At the ML-DFT-r2SCAN level, H4TiHf4O12 (space group I212121) shows a shear modulus μ of 62 GPa.
At the ML-DFT-r2SCAN level, Sr(BrO3)2 (space group P61) (temperature: 300) shows a lattice contribution to the thermal conductivity at 300 K (directional average, single isotope per element, r2SCAN + BTE) of 0.98 W m-1 K-1.
According to ML-DFT-r2SCAN, the (110) surface of Ba3Al10In3Ni6W2 (space group Cmc2_1) has a work function Φ of 3.17 eV.
According to ML-DFT-r2SCAN, amorphous Co68B26Y6 (remark: a learned potential made the glass) has a density ρ of 7.69 g cm⁻³.
According to ML-DFT-r2SCAN, a dilute In solute in Ag (space group Fm-3m) has a ΔH_sol (elemental solute reference) of -0.28 eV.
At the ML-DFT-HSE06 level, Na2TaNbW2O12 (space group Pnma) shows an optical dielectric constant of 4.09.
At the ML-RPBE level, the (10-12) surface of Zr2In intermetallic (space group P6_3/mmc) shows an energy of sulfur adsorption with the revised Perdew–Burke–Ernzerhof (RPBE) functional of -3.27 eV.
According to ML-DFT-r2SCAN, a single La ↔ W site swap in La3Ni4Pd5W9 intermetallic (space group Ima2) (charge: 0) has a ΔE for site exchange of a nearby atom pair of 3.31 eV.
According to ML-r2SCAN+U, NiTeF2 (space group R-3m) has an enthalpy of formation of -1.45 eV atom⁻¹.
At the ML-HSE06, on the structure from r2SCAN+U level, Sr6SiO8 (space group Fm-3m) shows an optical dielectric constant of 3.11.
At the ML-DFT-HSE06 level, LiIn2AgSe4 (lithium indium silver selenide) (space group I-4) shows an estimated band gap Eg of 1.71 eV.
At the ML-r2SCAN+rVV10 level, the P6_3/mmc WB2 (10-12)/P6_3/mmc Sc2O2S (0001) interface, coincidence cell 2 (remark: this method failed a lab check) shows an ideal work of separation (W_sep) of 1.28 J/m2.